These calculated values have been blurred a little, so none is exact

Formula, Symmetry, Case, Functional, Remark, Result
polar orthorhombic HfO2, -, complex of a single H interstitial and one Ta atom in place of a host Hf atom at nearest-neighbour separation, approximate HSE06, -, -1/-2 charge-state transition energy above the VBM 5.66 eV
HfZrO4, Pc, "Sr replacing a Hf atom beside a Sr atom occupying a Hf site, an ordered alloy", approximate HSE06, the host may rearrange around Sr_Hf–Sr_Hf(+1); a lower state of Sr_Hf–Sr_Hf(+1) may be missing; the host may rearrange around Sr_Hf–Sr_Hf(0), ε(+1/0) referenced to the valence band edge 0.35 eV
litharge-type SnO, -, Na_Sn-H_i complex, approximate HSE06, at or just beyond a band edge in HSE06, (0/-2) level measured from the valence band maximum 0.76 eV
2H-WSe2, -, H interstitial in the first coordination shell of O at a site normally held by Se, approximate HSE06, -, transition level above valence band (+1/0) 1.51 eV